Learned estimates of DFT results for possibly hypothetical materials.

## VGeTe₃ bilayer
ML-r²SCAN+rVV10 results
remark: this method failed a lab check
work of separation: 0.299 J/m2